ML estimates (not first-principles results)

## Sc12Fe3Te4Se3 in C2/m
ML-DFT (r2SCAN) results
Poisson ratio: 0.252

## LaZnOS in P4/nmm
ML-DFT (r2SCAN) results
Poisson ratio: 0.314

## HfTi2C3 in P-3m1
ML-DFT (r2SCAN) results
Poisson ratio: 0.199

## Y21Al3Fe2Pb7 in P-43m
ML-DFT (r2SCAN) results
Poisson ratio: 0.250

## Zr₃Zn₃Ga in Imm2, no. 44
ML-DFT (r2SCAN) results
Poisson ratio: 0.247

## C₇H₆FNS in P1̄, no. 2
ML-r2SCAN+rVV10 results
Poisson ratio: 0.314

## MnCo₅Zn₆ in Cmmm, no. 65
ML-DFT (r2SCAN) results
Poisson ratio: 0.311

## ReRuAs in P6̄2m, no. 189
ML-DFT (r2SCAN) results
Poisson ratio: 0.306

## SrLaGeB₃ in I4/mmm, no. 139
ML-DFT (r2SCAN) results
Poisson ratio: 0.200

## BaMn₃Ni₄Ge₄Pd₃ in P2₁, no. 4
ML-DFT (r2SCAN) results
Poisson ratio: 0.323

## ZrPtIn5 in P4/mmm
ML-DFT (r2SCAN) results
Poisson ratio: 0.371

## CuBi₅S₈ in F4̄3m, no. 216
ML-DFT (r2SCAN) results
Poisson ratio: 0.432

## Sr₃InBiP₄O₁₆ in P2₁2₁2₁, no. 19
ML-DFT (r2SCAN) results
Poisson ratio: 0.281

## HfVO₄Br in C2/m, no. 12
ML-DFT (r2SCAN) results
Poisson ratio: 0.351

## Ba₃MnTi₂O₉ in P3̄m1, no. 164
ML-r2SCAN+U results
Poisson ratio: 0.227

## Hf₂ZrP in P4₂/n, no. 86
ML-DFT (r2SCAN) results
Poisson ratio: 0.268

## BaZr₂Ag₃ in P4/mmm, no. 123
ML-DFT (r2SCAN) results
Poisson ratio: 0.336

## Rh₂Zn in C2/m, no. 12
ML-DFT (r2SCAN) results
Poisson ratio: 0.326

## Ba₂GaSiO₆ in P3̄m1, no. 164
ML-r2SCAN+U results
Poisson ratio: 0.341

## MgAl5SnGe6N13 in C2
ML-DFT (r2SCAN) results
Poisson ratio: 0.257

## Ru₂N in Pmm2, no. 25
ML-DFT (r2SCAN) results
Poisson ratio: 0.271

## Zn3Ru in Immm
ML-DFT (r2SCAN) results
Poisson ratio: 0.313

## Ag₃(AsSe₄)₂ in P2₁/c, no. 14
ML-DFT (r2SCAN) results
Poisson ratio: 0.341

## Y₃Pt₄Al₇ in C2/m, no. 12
ML-DFT (r2SCAN) results
Poisson ratio: 0.315

## SbRh₃Ge₄ in P4/mmm, no. 123
ML-DFT (r2SCAN) results
Poisson ratio: 0.337

## BaZn₂ in Imma, no. 74
ML-DFT (r2SCAN) results
Poisson ratio: 0.368

## triple perovskite Ba₃CoNb₂O₉
ML-r2SCAN+U results
Poisson ratio: 0.275

## MgSe2 in Pa-3
ML-r2SCAN+rVV10 results
Poisson ratio: 0.246

## SrRh3B in Pm-3m
ML-DFT (r2SCAN) results
Poisson ratio: 0.291

## La₂Pd₃NiIn₂ in P3m1, no. 156
ML-DFT (r2SCAN) results
Poisson ratio: 0.340

## Mg₂Ni in Fd3̄m, no. 227
ML-DFT (r2SCAN) results
Poisson ratio: 0.279

## Sr₄Y₁₂AlIr₆ in P4/mmm, no. 123
ML-DFT (r2SCAN) results
Poisson ratio: 0.303